Surrogate-model predictions

formula & functional & remark & result \\
\hline
CaF$_{2}$(111)/monoclinic BiVO$_{4}$(11$\bar{1}$) interface & ML-predicted r2SCAN+rVV10 & - & ideal work of separation (W$_{sep}$) 0.45 J m-2 \\
SmRh(110)/GeSe(100) interface & ML-predicted r2SCAN+rVV10 & this method failed a lab check: work of separation & ideal work of separation (W$_{sep}$) 1.66 J m-2 \\
LiO(11$\bar{2}$0)/NaCl(110) interface & ML-predicted r2SCAN+rVV10 & - & ideal work of separation (W$_{sep}$) 0.96 J m-2 \\
W$_{2}$C(010)/V$_{2}$C(110) interface & ML-predicted r2SCAN+rVV10 & - & ideal work of separation (W$_{sep}$) 5.94 J m-2 \\
P-4m2 AlInAs2(112) [zincblende (110)] on F-43m ZnTe(110) & ML-predicted r2SCAN+rVV10 & - & ideal work of separation (W$_{sep}$) 1.21 J m-2 \\
TlErS$_{2}$(0001)/BaS$_{3}$(001) interface & ML-predicted r2SCAN+rVV10 & - & ideal work of separation (W$_{sep}$) 0.22 J m-2 \\
bcc W(110)/AgInTe$_{2}$(110) interface & ML-predicted r2SCAN+rVV10 & this method failed a lab check: work of separation & ideal work of separation (W$_{sep}$) 2.12 J m-2 \\
PdGe(111)/Ba$_{2}$ZrS$_{4}$(001) interface & ML-predicted r2SCAN+rVV10 & this method failed a lab check: work of separation & ideal work of separation (W$_{sep}$) 0.96 J m-2 \\
Mo(110) on PdCoO2(01−11) (delafossite structure) & ML-predicted r2SCAN+rVV10 & this method has passed no lab check, and failed one on pairs that react & separation work 3.75 J m-2 \\
Ba$_{2}$ZrO$_{4}$(001)/InN(11$\bar{2}$0) interface & ML-predicted r2SCAN+rVV10 & - & ideal work of separation (W$_{sep}$) 1.72 J m-2 \\
ScGe(010)/Ti(10$\bar{1}$1) interface & ML-predicted r2SCAN+rVV10 & - & ideal work of separation (W$_{sep}$) 2.93 J m-2 \\
Cu$_{2}$CdSiTe$_{4}$(001)/Ba$_{2}$ZrO$_{4}$(001) interface & ML-predicted r2SCAN+rVV10 & - & ideal work of separation (W$_{sep}$) 0.81 J m-2 \\
YNiBi(110)/BaMgF$_{4}$(010) interface & ML-predicted r2SCAN+rVV10 & - & ideal work of separation (W$_{sep}$) 0.54 J m-2 \\
Ti$_{8}$C$_{5}$(01$\bar{1}$2)/WC(10$\bar{1}$0) interface & ML-predicted r2SCAN+rVV10 & - & ideal work of separation (W$_{sep}$) 4.22 J m-2 \\
NaF(100)/SrSe(100) interface & ML-predicted r2SCAN+rVV10 & - & ideal work of separation (W$_{sep}$) 0.52 J m-2 \\
Ag(001) coating on Y$_{2}$Si$_{2}$O$_{7}$(110) (thortveitite structure) & ML-predicted r2SCAN+rVV10 & this method failed a lab check: a work of adhesion's change between two substrates & separation work 0.74 J m-2 \\
La$_{2}$Zr$_{2}$O$_{7}$(110)/Sr$_{3}$BiN(110) interface & ML-predicted r2SCAN+rVV10 & - & ideal work of separation (W$_{sep}$) 0.82 J m-2 \\
ZrSi$_{2}$(010)/LiPb(11$\bar{2}$0) interface & ML-predicted r2SCAN+rVV10 & - & ideal work of separation (W$_{sep}$) 1.84 J m-2 \\
CaMg$_{2}$Bi$_{2}$(0001)/GaF$_{3}$(0001) interface & ML-predicted r2SCAN+rVV10 & - & ideal work of separation (W$_{sep}$) 1.97 J m-2 \\
Fm-3m HoAs(100) on Fd-3m ZnAl2O4(100) & ML-predicted r2SCAN+rVV10 & this method failed a lab check: work of separation & ideal work of separation (W$_{sep}$) 1.9 J m-2 \\
Ti$_{2}$C(110)/KAuO$_{2}$(010) interface & ML-predicted r2SCAN+rVV10 & this method failed a lab check: work of separation & ideal work of separation (W$_{sep}$) 1.67 J m-2 \\
CoAl$_{2}$O$_{4}$(100)/orthorhombic SrZrO$_{3}$(101) interface & ML-predicted r2SCAN+rVV10 & - & ideal work of separation (W$_{sep}$) 2.5 J m-2 \\
GeSe(100)/CdCl$_{2}$(0001) interface & ML-predicted r2SCAN+rVV10 & - & ideal work of separation (W$_{sep}$) 0.24 J m-2 \\
TmIn$_{3}$(110)/TbZn(110) interface & ML-predicted r2SCAN+rVV10 & - & ideal work of separation (W$_{sep}$) 2.04 J m-2 \\
La(111) on Li2CO3(001) (zabuyelite structure) & ML-predicted r2SCAN+rVV10 & this method failed a lab check: a work of adhesion's change between two substrates & separation work 0.53 J m-2 \\
GeSe(100)/YNiBi(110) interface & ML-predicted r2SCAN+rVV10 & - & ideal work of separation (W$_{sep}$) 1 J m-2 \\
Fm-3m Ca(111) on P63/mmc ScTe(10-10) & ML-predicted r2SCAN+rVV10 & - & ideal work of separation (W$_{sep}$) 0.9 J m-2 \\
Nb(110)/Ba$_{2}$MgWO$_{6}$(110) interface & ML-predicted r2SCAN+rVV10 & this method failed a lab check: work of separation & ideal work of separation (W$_{sep}$) 1.89 J m-2 \\
P4/mmm FeNi(100) on Pnma CaH2(001) & ML-predicted r2SCAN+rVV10 & this method failed a lab check: work of separation & ideal work of separation (W$_{sep}$) 1.76 J m-2 \\
NaAlF$_{4}$(010)/Na$_{3}$OCl(110) interface & ML-predicted r2SCAN+rVV10 & - & ideal work of separation (W$_{sep}$) 0.59 J m-2 \\
HoTl(111)/TaAs$_{2}$(20$\bar{1}$) interface & ML-predicted r2SCAN+rVV10 & - & ideal work of separation (W$_{sep}$) 2.26 J m-2 \\
CuAl(10$\bar{1}$)/Mg(10$\bar{1}$0) interface & ML-predicted r2SCAN+rVV10 & - & ideal work of separation (W$_{sep}$) 1.86 J m-2 \\